CrO4Zn's room-temperature ML-estimated indentation hardness is 0.129 GPa.